LaRu2 on diamond(110) by ML-r²SCAN with HSE06 band edges (remark: this method failed a lab check) => φ<sub>Bp</sub> 1.24 eV
Al<sub>7</sub>AgNi<sub>2</sub> (P-4m2) by ML-r2SCAN => volume-normalised absorption cross-section of a small spherical particle in water over 400–700 nm 11.4 μm²/μm³
BaGeP2Se8 (P-3) by ML-r²SCAN+rVV10 => estimated direct-gap volume deformation potential a<sub>V</sub> 0.96 eV
Au<sub>2</sub>IrCoLa<sub>6</sub> (P2<sub>1</sub>/c) by ML-r2SCAN => rms band velocity at the Fermi level 2.21 ×10⁵ m/s